Surrogate-model predictions

cubic lanthanum(100) deposited on B2 TiRe(111); surrogate r2SCAN+rVV10; work of separation W_sep 3.8 J m⁻²
F-43m NiMnSb(110) on Fm-3m SnF3(100); surrogate r2SCAN+rVV10 (remark: this method failed a lab check: work of separation); work of separation W_sep 0.75 J m⁻²
tantalum nitride (11-20) [P-6m2] deposited on rhombohedral RbTmO2(0001); surrogate r2SCAN+rVV10 (remark: this method failed a lab check: work of separation); work of separation W_sep 0.4 J m⁻²
Fm-3m LiI(110) on Fm-3m SrS(100); surrogate r2SCAN+rVV10; work of separation W_sep 0.33 J m⁻²
gallium(010)/B-terminated rhenium diboride (0001) interface; surrogate r2SCAN+rVV10 (remark: this method has passed no lab check, and failed one on pairs that react); work of separation W_sep 1.67 J m⁻²
trigonal SrGeTeO6(0001) deposited on orthorhombic gadolinium aluminate (110); surrogate r2SCAN+rVV10; work of separation W_sep 1.91 J m⁻²
cubic lithium sulfide (110) deposited on orthorhombic indium monosulfide (100); surrogate r2SCAN+rVV10; work of separation W_sep 0.78 J m⁻²
tetragonal cadmium diarsenide (110) deposited on rhombohedral lithium tantalate (11-20); surrogate r2SCAN+rVV10; work of separation W_sep 0.63 J m⁻²
monoclinic tantalum diarsenide (20-1) deposited on tetragonal potassium tetrachloroplatinate (001); surrogate r2SCAN+rVV10 (remark: this method failed a lab check: work of separation); work of separation W_sep 0.23 J m⁻²
NaCl-type ThGe(100) deposited on titanium dioxide (100) [P42/mnm]; surrogate r2SCAN+rVV10 (remark: this method failed a lab check: work of separation); work of separation W_sep 1.11 J m⁻²
orthorhombic Pd2B(101) deposited on cubic SrHg(110); surrogate r2SCAN+rVV10; work of separation W_sep 2.27 J m⁻²
cubic vanadium nitride (100) deposited on tetragonal niobium phosphide (001); surrogate r2SCAN+rVV10; work of separation W_sep 3.34 J m⁻²